Machine-learning estimates, not calculations

| Compound | Functional | Remark | Work of separation [J/m²] |
|---|---|---|---|
| Ti-terminated 312 MAX-structured Ti<sub>3</sub>AlC<sub>2</sub>(0001) covered by Be(0001) | estimated r2SCAN+rVV10 | this method has passed no lab check, and failed one on pairs that react | 4.28 |
| Ta(110) (Im-3m)/Ru(10-11) (P6<sub>3</sub>/mmc) interface | estimated r2SCAN+rVV10 | - | 6.11 |
| Zr(10-10) (P6<sub>3</sub>/mmc)/CuTe(001) (Pmmn) interface | estimated r2SCAN+rVV10 | - | 2.1 |
| I4/mmm WSi2(101) on C2/m Ni3Sn4(100) | estimated r2SCAN+rVV10 | - | 2.76 |